ML estimates for known or invented materials (not simulated directly):

Task: estimate the ML model of a learned potential result for amorphous Si88Sr12 oxynitride with 40% N.
Answer: ρ 2.88 g/cc

Q: What does an ML model of a learned potential give for GeO2-MgO glass (molar ratio 56:44)?
A: The ρ is 3.46 g/cc.

Q: What does an ML model of a learned potential give for Al2O3-SiO2-Ta2O5 glass (molar ratio 38.3:49.6:12)?
A: The ρ is 3.47 g/cc.

Q: What does an ML model of a learned potential give for SrO-SiO2-Y2O3 glass (molar ratio 43.8:43.8:12.4)?
A: The ρ is 3.94 g/cc.

Task: estimate the ML model of a learned potential result for Al0.39Si0.39La0.22O1.5N0.13 glass.
Answer: ρ 3.61 g/cc

Q: What does an ML model of a learned potential give for Ta2O5/TiO2-doped SiO2 glass (6.4 mol% Ta2O5 and 2.1 mol% TiO2)?
A: The ρ is 2.78 g/cc.

Q: What does an ML model of a learned potential give for Si0.97Y0.03O1.84N0.1 glass?
A: The ρ is 2.33 g/cc.

Task: estimate the ML model of a learned potential result for S87Se13 glass.
Answer: ρ 2.26 g/cc

Q: What does an ML model of a learned potential give for Si0.84Al0.1Sc0.06O1.02N0.6 glass?
A: The ρ is 2.69 g/cc.

Q: What does an ML model of a learned potential give for SiO2-TiO2-MgO glass (molar ratio 50:32:18)?
A: The ρ is 2.87 g/cc.

Task: estimate the ML model of a learned potential result for SiO2-MgO-La2O3 glass (molar ratio 48.9:37.5:13.6).
Answer: ρ 3.77 g/cc

Q: What does an ML model of a learned potential give for amorphous Ti56As44 oxynitride with 22% N?
A: The ρ is 4.27 g/cc.

Q: What does an ML model of a learned potential give for SiO2-Al2O3-La2O3 glass (molar ratio 83.7:11:5.2)?
A: The ρ is 2.66 g/cc.

Task: estimate the ML model of a learned potential result for TiO2/Ta2O5-doped SiO2 glass (5.2 mol% TiO2 and 4.7 mol% Ta2O5).
Answer: ρ 2.64 g/cc

Task: estimate the ML model of a learned potential result for amorphous Y47Si31Al22 oxynitride with 20% N.
Answer: ρ 4.06 g/cc

Task: estimate the ML model of a learned potential result for SiO2-TiO2 glass (37 mol% TiO2, balance SiO2).
Answer: ρ 2.67 g/cc

Task: estimate the ML model of a learned potential result for Si0.83Y0.17O0.98N0.62 glass.
Answer: ρ 3.12 g/cc

Q: What does an ML model of a learned potential give for amorphous As23Ge8Te69?
A: The ρ is 5.42 g/cc.

Task: estimate the ML model of a learned potential result for amorphous Ti53Sb47 oxynitride with 11% N.
Answer: ρ 4.76 g/cc

Q: What does an ML model of a learned potential give for S28Sb24Te17As16Ge15 glass?
A: The ρ is 4.68 g/cc.

Task: estimate the ML model of a learned potential result for amorphous Te61Y25La14 oxynitride with 27% N.
Answer: ρ 5.09 g/cc

Task: estimate the ML model of a learned potential result for Se53Te31Si9Ga7 glass.
Answer: ρ 4.53 g/cc

Q: What does an ML model of a learned potential give for S60As27Sb13 glass?
A: The ρ is 3.31 g/cc.

Q: What does an ML model of a learned potential give for amorphous Sb28As8Se64?
A: The ρ is 5.00 g/cc.